Estimated by a model fitted to DFT

diamond cubic Si, V_Si vacancy paired with a C_i interstitial by surrogate HSE06 -> binding energy with the Fermi level at mid-gap 3.23 eV
h-BN (space group P63/mmc), nearest-neighbour pair of As on the B sublattice and Ca at a site normally held by B by ML-estimated HSE06 -> charge-neutral pair binding energy 2.12 eV
4H-SiC, Mg_C-Ti_C complex by estimated HSE06 -> binding energy of the -1 complex 0.82 eV
bixbyite In2O3 (space group Ia-3), carbon substituting for indium paired with tin at an indium site by ML-estimated HSE06 -> E_B (neutral) 0.16 eV